Predictions of a model fitted to DFT for materials that may not exist:

When BaCaSb2Zn in Cmc21 is calculated with ML-r2SCAN+rVV10 and r2SCAN, the maximum e33 over all directions is 0.66 C/m².
When NiZn2O3 in Cc is calculated with ML-r2SCAN meta-GGA, the maximum e33 over all directions is 0.94 C/m².
When Al2HgS4 in I-4 is calculated with ML-r2SCAN meta-GGA, the maximum e33 over all directions is 0.38 C/m².
We ran ML-r2SCAN+rVV10 and r2SCAN on Hg2CdTe3 in Cmc21 and found that its maximum e33 over all directions is 0.12 C/m².